compound; method; remark; interface separation energy [J/m^2]
scandium(0001)/Al-ended 312 MAX-type titanium aluminum carbide 312 (0001) stack; ML-r²SCAN+rVV10; this method failed a lab check; 3.03
Co(0001) on PbO(001) (litharge structure); ML-r²SCAN+rVV10; this method failed a lab check; 0.87